# Values estimated by a neural network for real and hypothetical materials (not calculations)

We ran ML-r2SCAN with HSE06 band edges on a Co2Si contact on Si(111), with La segregation (remark: this method failed a lab check) and found that its n-type SBH is 0.31 eV.

When a H_i center in Ag3NbS4 (P-43m, #215) is calculated with ML-r2SCAN+rVV10 with HSE06 band edges (remark: further charges may be stable), the (0/−1) thermodynamic transition level above the valence band edge is 1.76 eV.